Compound & Method & Remark & Result \\
\hline
In0.4375Ga0.5625As/AlP on AlP(001) & ML-HSE06 + SOC & this method failed a lab check & valence band offset ΔE$_v$ (positive if lower in AlP) 1.46 eV \\
AlSb/AlAs0.3125P0.0625Sb0.625 on InAs(001) & ML-HSE06 + SOC & this method failed a lab check & valence band offset ΔE$_v$ (positive if lower in AlAs$_{0.3125}$P$_{0.0625}$Sb$_{0.625}$) 0.17 eV \\
CdS0.3125Se0.4375Te0.25/Al0.0625Ga0.9375As0.3125Sb0.6875 on AlAs0.375Sb0.625(001) & ML-HSE06 + SOC & this method failed a lab check & valence band offset ΔE$_v$ (positive if lower in Al$_{0.0625}$Ga$_{0.9375}$As$_{0.3125}$Sb$_{0.6875}$) -1.01 eV \\
GaSb$_{0.125}$As$_{0.875}$–In$_{0.1875}$Al$_{0.5}$Ga$_{0.3125}$As heterointerface, pseudomorphic on GaAs(001) & ML-HSE06 + SOC & this method failed a lab check & valence band offset ΔE$_v$ (positive if lower in In$_{0.1875}$Al$_{0.5}$Ga$_{0.3125}$As) 0.43 eV \\
indium phosphide–gallium phosphide heterointerface, pseudomorphic on GaAs(001) & ML-HSE06 + SOC & this method failed a lab check & valence band offset ΔE$_v$ (positive if lower in GaP) 0.01 eV \\
In$_{0.5625}$Al$_{0.1875}$Ga$_{0.25}$P–AlSb$_{0.875}$As$_{0.125}$ heterointerface, pseudomorphic on GaAs(110) & ML-HSE06 + SOC & this method failed a lab check & valence band offset ΔE$_v$ (positive if lower in AlAs$_{0.125}$Sb$_{0.875}$) -1.18 eV \\
ZnTe$_{0.5625}$S$_{0.4375}$–Al$_{0.8125}$In$_{0.1875}$As heterointerface, pseudomorphic on GaAs(001) & ML-HSE06 + SOC & this method failed a lab check & valence band offset ΔE$_v$ (positive if lower in In$_{0.1875}$Al$_{0.8125}$As) 0.07 eV \\
GaSb$_{0.625}$As$_{0.375}$–In$_{0.0625}$Al$_{0.9375}$As$_{0.6875}$P$_{0.3125}$ heterointerface, pseudomorphic on GaAs(001) & ML-HSE06 + SOC & this method failed a lab check & valence band offset ΔE$_v$ (positive if lower in In$_{0.0625}$Al$_{0.9375}$As$_{0.6875}$P$_{0.3125}$) 1.46 eV \\